Learned estimates of DFT results for real and hypothetical materials (not simulated directly)

When Au(111) on TaC(110) (rock salt structure) is calculated with ML-r²SCAN+rVV10 (remark: this method failed a lab check), the ideal work of separation is 3.0 J/m^2.
When the dihafnium silicide (211)/magnesium orthosilicate (100) contact is calculated with ML-r²SCAN+rVV10 with HSE06 band edges (remark: this method failed a lab check), the n-type Schottky barrier height is 2.3 eV.
When the interface of Ga$_{0.6875}$Al$_{0.3125}$As with In$_{0.4375}$Ga$_{0.5625}$As$_{0.125}$P$_{0.875}$ on a (110) ZnSe substrate is calculated with ML-HSE06 + spin-orbit coupling (remark: this method failed a lab check), the VBM of Al$_{0.3125}$Ga$_{0.6875}$As relative to In$_{0.4375}$Ga$_{0.5625}$As$_{0.125}$P$_{0.875}$ is 0.2 eV.
When the $\mathrm{Au_{Zn}}$ defect in Ca$_{2}$Zn$_{3}$HgSe$_{6}$ (space group No. 160) (defect formation energy minimized over growth conditions) is calculated with ML-r²SCAN+rVV10 with HSE06 band edges (remark: further charges may be stable), the defect formation energy with E$_{F}$ halfway between the VBM and CBM is 0.8 eV.
We ran ML-DFT (r2SCAN) on a crystalline Zr$_{3}$WC$_{4}$ electrode on alumina, interfacial oxygen 4.5 nm⁻² (remark: a learned potential made the glass) and found that its work per unit area to separate the interface without relaxation is 2.5 J/m^2.
When Zr3Ni3BiP2 (space group I-42m) is calculated with ML-r²SCAN+rVV10, the Drude plasma energy ħΩ_p is 2.6 eV.
We ran ML-r²SCAN+rVV10 on the (102) facet of In$_{2}$GeTe (space group No. 122) and found that its surface energy γ is 0.6 J/m^2.
When non-crystalline silicon aluminum lanthanum yttrium oxide (La/(Si+Al+La+Y) = 0.19, Al/(Si+Al+La+Y) = 0.18, Y/(Si+Al+La+Y) = 0.06) is calculated with an ML model of a learned potential, the specific mass is 3.3 g cm⁻³.
We ran ML-HSE06 + spin-orbit coupling on the interface of gallium antimonide with Al$_{0.5}$Ga$_{0.5}$As$_{0.4375}$Sb$_{0.5625}$ on a (001) In$_{0.625}$Al$_{0.375}$As substrate (remark: this method failed a lab check) and found that its CBM of Al$_{0.5}$Ga$_{0.5}$As$_{0.4375}$Sb$_{0.5625}$ relative to GaSb is 0.1 eV.
We ran ML-r²SCAN+rVV10 with HSE06 band edges on hafnium disulfide monolayer in contact with copper(111) (remark: this method failed a lab check) and found that its n-type Schottky barrier height is 0.3 eV.
When KCO (space group No. 139) is calculated with ML-DFT (r2SCAN), the static ε$_{r}$ is 6.1.
We ran ML-DFT (r2SCAN) on non-crystalline SiMgYON (32.9 at.% Si, 3.5 at.% Mg, 2.3 at.% Y, 38.6 at.% O and 22.7 at.% N) (remark: a learned potential made the glass) and found that its formation energy E$_{f}$ is -2.2 eV per atom.
We ran ML-DFT (r2SCAN) on the (01-12) surface of Li2ZnF4 (space group R-3) and found that its surface energy γ is 0.5 J/m^2.
When the (10$\bar{1}$1) facet of LiBiSeI$_{2}$ (space group No. 156) is calculated with ML-DFT (r2SCAN), the ionization potential is 6.0 eV.
We ran ML-DFT (r2SCAN) on Rh in an hcp Co matrix (T = 400 K) and found that its grain boundary segregation free energy is -0.2 eV.
We ran ML-DFT (r2SCAN) on La3InNb4 (space group Fmm2) and found that its bulk elastic modulus is 67 GPa.
When Fm-3m Ir2P(100) on Pnma GeSe(100) is calculated with ML-r²SCAN+rVV10 with HSE06 band edges (remark: this method failed a lab check), the n-type Schottky barrier height is 0.4 eV.
When Ge8C7O2 (space group P-3m1) is calculated with ML-DFT (r2SCAN), the E$_{form}$ is -0.1 eV per atom.
We ran ML-HSE06 + spin-orbit coupling on the interface of Ga$_{0.9375}$In$_{0.0625}$N with aluminum nitride on a (10$\bar{1}$0) Al$_{0.47}$Ga$_{0.53}$N substrate (remark: this method failed a lab check) and found that its VBM of In$_{0.0625}$Ga$_{0.9375}$N relative to AlN is 1.0 eV.
We ran ML-DFT (r2SCAN) on a MoRh electrode on alumina (remark: a learned potential made the glass) and found that its work per unit area to separate the interface without relaxation is 1.9 J/m^2.
When the (11-20) surface of Ca4Zn5Cu2Ag4 (space group R3m) is calculated with ML-DFT (r2SCAN), the electron work function is 3.5 eV.
When Ga migration by the vacancy mechanism in Ga5Al7O16 (space group R3m) (charge: 3, path: the easiest) is calculated with ML-r²SCAN on a learned potential's paths, the barrier height for migration is 1.2 eV.
We ran an ML model of a dielectric-dependent hybrid + spin-orbit coupling on La0.5Bi0.5AlO3/LaAl0.75Lu0.25O3 on GdScO3(001) (remark: this method failed a lab check) and found that its VBM of La$_{0.5}$Bi$_{0.5}$AlO$_{3}$ relative to LaAl$_{0.75}$Lu$_{0.25}$O$_{3}$ is -0.1 eV.
We ran ML-r²SCAN with HSE06 band edges on the scandium arsenide–gallium phosphide (110) interface (remark: this method failed a lab check) and found that its n-type Schottky barrier height is 1.2 eV.